Estimates for ideal, clean interfaces

formula & method & remark & result \\
\hline
Na$_{2}$S(111) (Fm$\bar{3}$m) with a MgPd(110) (Pm$\bar{3}$m) overlayer & surrogate r2SCAN+rVV10 & this method failed a lab check: work of separation & separation work 0.5 J/m^2 \\
V(110)/Ta-terminated Ta$_{2}$N(10$\bar{1}$1) (ε-Fe2N structure) & surrogate r2SCAN+rVV10 & this method has passed no lab check, and failed one on pairs that react & ideal work of separation (W$_{sep}$) 5.1 J/m^2 \\
F-43m GaAs(100) on I-42m Cu2CdSnS4(001) & surrogate r2SCAN+rVV10 & - & separation work 0.9 J/m^2 \\
BiNbO$_{4}$(010) (Pnna) with a ZnGa$_{2}$O$_{4}$(111) (Fd$\bar{3}$m) overlayer & surrogate r2SCAN+rVV10 & - & separation work 2.5 J/m^2 \\
Im-3m Ta(100) on I4/mmm Ca4P2O(001) & surrogate r2SCAN+rVV10 & this method failed a lab check: work of separation & separation work 1.3 J/m^2 \\
GaO$_{2}$H(100) (Pnma) with a WN(10$\bar{1}$0) (P$\bar{6}$m2) overlayer & surrogate r2SCAN+rVV10 & this method failed a lab check: work of separation & separation work 1.2 J/m^2 \\
BaTiO$_{3}$(110) (P4mm) with an YB$_{2}$(10$\bar{1}$1) (P6/mmm) overlayer & surrogate r2SCAN+rVV10 & this method failed a lab check: work of separation & separation work 1.5 J/m^2 \\
MgPd(111) (Pm$\bar{3}$m) with a LaRh$_{2}$(100) (Fd$\bar{3}$m) overlayer & surrogate r2SCAN+rVV10 & - & separation work 2.9 J/m^2 \\
ZnIn$_{2}$Se$_{4}$(100) (I$\bar{4}$) with a ZrSi$_{2}$(010) (Cmcm) overlayer & surrogate r2SCAN+rVV10 & this method failed a lab check: work of separation & separation work 1.5 J/m^2 \\
SiTe$_{2}$(10$\bar{1}$0) (P$\bar{3}$m1) with a TaC(100) (Fm$\bar{3}$m) overlayer & surrogate r2SCAN+rVV10 & - & separation work 0.8 J/m^2 \\
RbSmO$_{2}$(0001) (R$\bar{3}$m) with a NbAu$_{2}$(10$\bar{1}$0) (P6/mmm) overlayer & surrogate r2SCAN+rVV10 & this method failed a lab check: work of separation & separation work 0.7 J/m^2 \\
WC(10$\bar{1}$0) (P$\bar{6}$m2) with an Ir$_{3}$Si$_{4}$(100) (Pnma) overlayer & surrogate r2SCAN+rVV10 & - & separation work 3.4 J/m^2 \\